{"formula": "AgAlTi₂O₆", "sg": "C2/m", "case": "neutral missing Al atom (VAl), aluminum-rich environment", "xc": "ML-r2SCAN", "E_form [eV]": 10.72}
{"formula": "Mg₃Sb₂(10-11)/SrNiF₆(10-10)", "xc": "ML-r²SCAN+rVV10 with HSE06 band edges", "VBM of Mg₃Sb₂ relative to SrNiF₆ [eV]": 3.42}
{"formula": "(NH4)2Na10LiCd6RhF28", "sg": "P1", "xc": "ML-HSE06", "estimated E_g [eV]": 3.87}
{"formula": "SnBPO₅", "sg": "P2₁2₁2₁", "xc": "ML-r²SCAN+rVV10", "ΔH_f [eV/atom]": -2.24}
{"formula": "interface of GaAs with Al₀.₃₇₅Ga₀.₆₂₅As₀.₁₂₅P₀.₈₇₅ (substrate: In₀.₁₈₇₅Al₀.₈₁₂₅P(001))", "xc": "ML-HSE06+SOC", "remark": "this method failed a lab check", "CBM of Al₀.₃₇₅Ga₀.₆₂₅As₀.₁₂₅P₀.₈₇₅ relative to GaAs [eV]": -0.09}
{"formula": "SrSn₂GaSi", "sg": "I4mm", "xc": "ML-r2SCAN", "ΔH_f [eV/atom]": -0.24}
{"formula": "SrCa2Bi6Te12", "sg": "P-1", "xc": "ML-HSE06", "estimated E_g [eV]": 1.23}
{"formula": "TaN(100)/1L InSe contact", "xc": "ML-r²SCAN+rVV10 with HSE06 band edges", "remark": "this method failed a lab check", "n-SBH [eV]": 0.59}
{"formula": "amorphous SiO2/HfO2 with an oxide layer of 75% Ti and 25% Nb", "xc": "ML-r2SCAN", "remark": "a learned potential made the glass; this method failed a lab check; the HfO2 is largely crystalline", "shift in threshold voltage [V]": -0.121}
{"formula": "LuNbO₄", "sg": "P2/c", "case": "Nb self-interstitial (Nbᵢ)", "xc": "ML-HSE06", "remark": "further charges may be stable", "acceptor ionization energy (0/−) [eV]": 4.19}
{"formula": "CaScAlTiO₆", "sg": "F-43m", "xc": "ML-HSE06", "ΔH_f [eV/atom]": -3.26}
{"formula": "interface of β-(AlₓGa₁₋ₓ)₂O₃ (x = 0.375) with β-(InₓGa₁₋ₓ)₂O₃ (x = 0.125) (substrate: β-Al₀.₇₅In₀.₂₅GaO₃(001))", "xc": "an ML model of a dielectric-dependent hybrid+SOC", "remark": "this method failed a lab check", "VBM of β-Al₀.₇₅Ga₁.₂₅O₃ relative to β-In₀.₂₅Ga₁.₇₅O₃ [eV]": -0.05}
{"formula": "TiRh₃/6H-SiC(0001) contact", "xc": "ML-r²SCAN with HSE06 band edges", "remark": "this method failed a lab check", "n-SBH [eV]": 1.32}
{"formula": "amorphous Mo71Si29 at 2.266 g/cm³", "xc": "ML-r²SCAN+rVV10", "remark": "a learned potential made the glass", "modulus of elasticity in tension [GPa]": 212}
{"formula": "Ba₃P₃N₇", "sg": "P2/c", "xc": "ML-r2SCAN", "G [GPa]": 53}
{"formula": "Mn₂RuO₆", "sg": "P4₂/mnm", "xc": "ML-HSE06", "estimated E_g [eV]": 0.85}
{"formula": "Tl in Ni at 600 K", "xc": "ML-r2SCAN", "grain-boundary segregation free energy ΔG_seg [eV]": -0.98}
{"formula": "glassy Ge₁₅Se₁₇Si₅₀Te₁₈", "xc": "ML-r2SCAN", "remark": "a learned potential made the glass", "low-frequency dielectric constant": 13.6}
{"formula": "O solute in Mo at 800 K", "xc": "ML-r2SCAN", "grain-boundary segregation free energy ΔG_seg [eV]": -2.64}
{"formula": "LaTa₂O₅N", "sg": "P2₁", "xc": "ML-r2SCAN", "G [GPa]": 90}
{"formula": "non-crystalline Al₄₉La₁₇Ti₃₄", "xc": "ML-r2SCAN", "remark": "a learned potential made the glass; the modulus is about 15% above a fully relaxed glass's", "modulus of elasticity in tension [GPa]": 83}
{"formula": "La7Y2", "sg": "P-31m", "case": "(0001) surface", "xc": "ML-RPBE", "RPBE ΔE_ads(*H) [eV]": -0.73}
{"formula": "interface of InAs with Al₀.₂₅Ga₀.₇₅As₀.₂₅Sb₀.₇₅ (substrate: InP(001))", "xc": "ML-HSE06+SOC", "remark": "this method failed a lab check", "VBM of InAs relative to Al₀.₂₅Ga₀.₇₅As₀.₂₅Sb₀.₇₅ [eV]": -0.39}
{"formula": "CuRhO₂(01-12) on top of SrZnO₂(001), lattice match 2", "xc": "ML-r²SCAN+rVV10", "remark": "this method failed a lab check", "W_sep [J m⁻²]": 1.69}
{"formula": "Cs₆CrHfO₈", "sg": "I4₁/amd", "xc": "ML-r2SCAN", "remark": "without LO-TO splitting", "ω_max(Γ) [cm-1]": 858}
{"formula": "AgBr(110) on top of MgSiAs₂(001), lattice match 2", "xc": "ML-r²SCAN+rVV10", "remark": "this method failed a lab check", "W_sep [J m⁻²]": 1.07}
{"formula": "Cs₂Sc₅S₆", "sg": "R-3m", "xc": "ML-r²SCAN+rVV10", "ΔH_f [eV/atom]": -1.93}
{"formula": "VPt₆Sn", "sg": "P4/mmm", "case": "neutral missing Sn atom (Va_Sn), tin-rich environment", "xc": "ML-r2SCAN", "E_form [eV]": 1.78}
{"formula": "YPd2Ca", "sg": "Fm-3m", "case": "(210) surface", "xc": "ML-r2SCAN", "electron work function [eV]": 3.00}
{"formula": "Na₂SnN₂", "sg": "I-42d", "case": "(110) surface plane", "xc": "ML-r2SCAN", "E_vac − E_VBM [eV]": 3.50}
{"formula": "La₆GaSi₂", "sg": "P-62m", "case": "Ga_La–La_Ga double antisite, charge: 0", "xc": "ML-r2SCAN", "swap energy ΔE_swap for two nearby atoms [eV]": 1.95}
{"formula": "HfSnO₄", "sg": "I4₁/a", "xc": "ML-PBE0", "remark": "without LO-TO splitting", "ω_max(Γ) [cm-1]": 736}